Calculated results with some random noise added

compound; symmetry; case; theory; remark; result
ordered Hf0.5Zr0.5O2; No. 7; H_i-Al_Zr, ordered alloy structure; approximate HSE; -; (0/-2) level's depth below the conduction band minimum 1.39 eV
HfO2; Pca21; interstitial O next to interstitial O; approximate HSE; O_i–O_i(-4) may not be converged; (-2/-4) level's depth below the conduction band minimum 3.94 eV